Dy5Ni2In4 (space group #55), (010) face | an ML model of the study of adsorption in HSE06+D4 (starting from r2SCAN's structures) | adsorption energy E_ads of OH calculated using HSE06 with the D4 dispersion correction: -2.59 eV
WNiPd (space group #166), (0001) face | ML-RPBE | Ead of H using RPBE: 0.01 eV
YThCo4B4 (space group #123), (110) face | ML-RPBE | Ead of C using RPBE: 1.41 eV
V2Ru3In (space group P-3m1), (0001) surface | ML-RPBE | Ead of N using RPBE: -0.34 eV
Nb3Mo4Cr (space group P4/mmm), (112) surface | ML-r2SCAN meta-GGA | ΔE_H2O* (r2SCAN): -0.75 eV
Ru9GaGe2 (space group #123), (113) face | ML-RPBE | CO adsorption energy using the revised PBE functional of Hammer, Hansen and Nørskov: -1.76 eV
Ni3Bi4 (space group #12), (001) face | ML-RPBE | OH adsorption energy using the revised PBE functional of Hammer, Hansen and Nørskov: 0.45 eV
LiMg2AlS4 (space group #82), (210) face | ML-BEEF-vdW, on RPBE's structures | ΔE_CO* (BEEF-vdW): -0.49 eV
LaW2 (space group #141), (105) face | an ML model of the study of adsorption in HSE06+D4 (starting from r2SCAN+rVV10's structures) | adsorption energy E_ads of CO calculated using HSE06 with the D4 dispersion correction: -3.11 eV
ThMg7B16 (space group P6/mmm), (21-30) surface | ML-BEEF-vdW, on RPBE's structures | BEEF-vdW hydrogen adsorption energy E_ads: -0.88 eV
Cu2Zn5O7 (space group #139), (213) face | an ML model of the study of adsorption in HSE06 (starting from r2SCAN's structures) | E_ads of OH (HSE06): 1.02 eV
Hf4TiP6 (space group #63), (001) face | an ML model of the study of adsorption in HSE06+D4 (starting from r2SCAN's structures) | adsorption energy E_ads of CO calculated using HSE06 with the D4 dispersion correction: -1.19 eV
Pt3Se4 (space group #227), (111) face | ML-RPBE | CO adsorption energy using the revised PBE functional of Hammer, Hansen and Nørskov: -1.12 eV
ordered Sn0.25Ge0.25Si0.5 (space group #122), (110) face | an ML model of the study of adsorption in HSE06+D4 (starting from r2SCAN+rVV10's structures) | HSE06+D4 adsorption energy of sulfur: -1.00 eV
Ge3Se4 (space group #14), (011) face | an ML model of the study of adsorption in HSE06 (starting from r2SCAN's structures) | H adsorption energy (HSE06): 0.54 eV
NbMo3Fe8 (space group #156), (0001) face | ML-RPBE | Ead of O using RPBE: -1.37 eV